ML-r²SCAN predicts that hexagonal Sc₃Cr₃InPd₁₈Au₁₅ (P6₃mc) has a reflectance (650 nm) of 59 %.
ML-r²SCAN gives orthorhombic Mg₃RhGa (Cmcm) a reflectance (650 nm) of 59 %.
ML-r²SCAN gives tetragonal SmSc₃Hf₄ (P4/mmm) a reflectance (650 nm) of 55 %.
ML-r²SCAN predicts that tetragonal Os₂NiGa (P4/mmm) has a reflectance (650 nm) of 63 %.
ML-r²SCAN gives tetragonal Ni₄IrGe₅ (P4/mmm) a reflectance (650 nm) of 59 %.
ML-r²SCAN predicts that orthorhombic manganese aluminum (MnAl) (Pnma) has a reflectance (650 nm) of 54 %.
ML-r²SCAN predicts that Hf6YGa (Amm2) has a reflectance (650 nm) of 57 %.
ML-r²SCAN predicts that trigonal LaNiPdAl (P-3m1) has a reflectance (650 nm) of 54 %.
ML-r²SCAN predicts that orthorhombic Ba₃Mg₃Al₈ (Immm) has a reflectance (650 nm) of 60 %.
ML-r²SCAN predicts that hexagonal La₄AlCoPt₂ (P-62c) has a reflectance (650 nm) of 58 %.
ML-r2SCAN+rVV10 gives tetragonal IrBi₄ (P4/nbm) a reflectance (650 nm) of 58 %.
ML-r²SCAN predicts that LaMg2Ga4 (Immm) has a reflectance (650 nm) of 53 %.
ML-r²SCAN gives tetragonal TiNiPd₆Te (I4/mmm) a reflectance (650 nm) of 63 %.
ML-r²SCAN gives orthorhombic Ti₈Al₈Ga₄CuPd (Pmm2) a reflectance (650 nm) of 54 %.
ML-r²SCAN predicts that PrAuGa3 (I4mm) has a reflectance (650 nm) of 61 %.
ML-r²SCAN predicts that trigonal BaLaRu₂Zn₂ (P-3m1) has a reflectance (650 nm) of 58 %.
ML-r²SCAN predicts that WMoOsB (Cmc21) has a reflectance (650 nm) of 58 %.
ML-r²SCAN predicts that Ti2Co2Sn5Ge6 (P4/mmm) has a reflectance (650 nm) of 63 %.
ML-r²SCAN predicts that Fe14SiB3 (C2) has a reflectance (650 nm) of 58 %.
ML-r²SCAN gives monoclinic Mg₆ZnAu₅ (Cc) a reflectance (650 nm) of 84 %.
ML-r²SCAN predicts that hexagonal ZrAuZn (P6₃/mmc) has a reflectance (650 nm) of 62 %.
ML-r²SCAN gives tetragonal Ti₅Ru₄Ga (P4/mmm) a reflectance (650 nm) of 57 %.
ML-r²SCAN gives orthorhombic AgPdSn₂ (Cmcm) a reflectance (650 nm) of 70 %.
ML-r²SCAN predicts that Y4Ir7Sn6 (Im-3m) has a reflectance (650 nm) of 50 %.